interface of In<sub>0.8125</sub>Ga<sub>0.1875</sub>As<sub>0.1875</sub>P<sub>0.8125</sub> with AlAs on a (001) In<sub>0.625</sub>Al<sub>0.375</sub>As substrate by ML-HSE06 + spin-orbit coupling (remark: this method failed a lab check) → VBM of the first layer relative to the second layer 0.07 eV
Mg<sub>5</sub>VPd<sub>4</sub> (P4/mmm) by ML-r2SCAN → modulus of rigidity 40.6 GPa
Fe2Al (Cmcm) by ML-PBEsol → bulk resistivity at room temperature 15.8 micro-ohm cm
amorphous In31Se69 by ML-r2SCAN+rVV10 (remark: a learned potential made the glass) → mass per unit volume 5.29 g/cc